Machine-learning estimates, not calculations

crystal  theory  interface separation energy [J m-2]
V3B4(110)/HfN(100) stack  surrogate r2SCAN+rVV10  2.76
cubic GaN(110)/ScPtSb(110) stack  surrogate r2SCAN+rVV10  2.04